Surrogate-model predictions

At the ML-predicted r²SCAN+rVV10 level, BaPd(010)/Pt₅Se₄(001) shows a work of separation (WoS) of 1.49 J m-2.
According to ML-predicted r²SCAN+rVV10, Cu₁₅Si₄(110)/TaSi₂(10-10) has a work of separation (WoS) of 3.73 J m-2.
At the ML-predicted r²SCAN+rVV10 level, ZnIn₂Te₄(100)/CaO(100) shows a work of separation (WoS) of 0.27 J m-2.
At the ML-predicted r²SCAN+rVV10 level, YSi(001)/Mo(110) shows a work of separation (WoS) of 3.05 J m-2.
At the ML-predicted r²SCAN+rVV10 level, the CuAu(101)–N-terminated Ti₃AlN(111) interface (remark: this method has passed no lab check, and failed one on pairs that react) shows an interfacial cleavage energy of 2.44 J m-2.
At the ML-predicted r²SCAN+rVV10 level, Fm-3m TiN(100) on Cmcm CsCuO(010) (remark: this method failed a lab check: work of separation) shows a work of separation (WoS) of 0.65 J m-2.
At the ML-predicted r²SCAN+rVV10 level, I41/a CaWO4(001) on Pnnm PtO2(010) shows a work of separation (WoS) of 0.52 J m-2.
According to ML-predicted r²SCAN+rVV10, In₆S₇(101)/tetragonal BaTiO₃(100) has a work of separation (WoS) of 0.66 J m-2.
According to ML-predicted r²SCAN+rVV10, Cmcm ScGe(010) on Pm-3m VRh3(111) has a work of separation (WoS) of 3.35 J m-2.
According to ML-predicted r²SCAN+rVV10, Au(100)/Ba₄As₂O(110) (remark: this method failed a lab check: work of separation) has a work of separation (WoS) of 1.34 J m-2.
According to ML-predicted r²SCAN+rVV10, Ca₃PN(110)/BeSiN₂(010) has a work of separation (WoS) of 1.08 J m-2.
At the ML-predicted r²SCAN+rVV10 level, Ac(100)/ZrTe₂(0001) shows a work of separation (WoS) of 1.61 J m-2.
According to ML-predicted r²SCAN+rVV10, Pnma TiSi(210) on Fm-3m Ac(111) has a work of separation (WoS) of 2.1 J m-2.
According to ML-predicted r²SCAN+rVV10, the Pt(001)–N-terminated tungsten carbide-type TaN(10−12) interface (remark: this method has passed no lab check, and failed one on pairs that react) has an interfacial cleavage energy of 2.64 J m-2.
According to ML-predicted r²SCAN+rVV10, P42/nmc ZrO2(101) on P-3m1 SrMg2N2(0001) has a work of separation (WoS) of 1.82 J m-2.
At the ML-predicted r²SCAN+rVV10 level, Pm-3n Mo3Ga(110) on Im-3m W(110) shows a work of separation (WoS) of 5.18 J m-2.
At the ML-predicted r²SCAN+rVV10 level, Al(001) on MoSi2(110) (molybdenum disilicide structure) (remark: this method has passed no lab check, and failed one on pairs that react) shows an interfacial cleavage energy of 2.57 J m-2.
At the ML-predicted r²SCAN+rVV10 level, Fm-3m Al(111) on Cmmm CdUO4(010) (remark: this method failed a lab check: work of separation) shows a work of separation (WoS) of 1.39 J m-2.
According to ML-predicted r²SCAN+rVV10, Mo₃B₂(110)/RhTe(10-11) has a work of separation (WoS) of 3.62 J m-2.
According to ML-predicted r²SCAN+rVV10, Cu(110)/HoTl(100) has a work of separation (WoS) of 3.27 J m-2.
At the ML-predicted r²SCAN+rVV10 level, the Cu(111)–C49-type TiSi₂(001) interface (remark: this method has passed no lab check, and failed one on pairs that react) shows an interfacial cleavage energy of 2.96 J m-2.
At the ML-predicted r²SCAN+rVV10 level, P6/mmm SrPd5(10-10) on P63/mmc Cd(10-10) shows a work of separation (WoS) of 3.08 J m-2.
According to ML-predicted r²SCAN+rVV10, Pd₇Se₂(001)/LaGaO₃(100) (remark: this method failed a lab check: work of separation) has a work of separation (WoS) of 1 J m-2.
At the ML-predicted r²SCAN+rVV10 level, AlSb(111)B/rhombohedral Ga₂O₃(0001) shows a work of separation (WoS) of 1.37 J m-2.